K2Li2HfSiSe6 (space group #1); ML-r2SCAN; incompressibility 23.0 GPa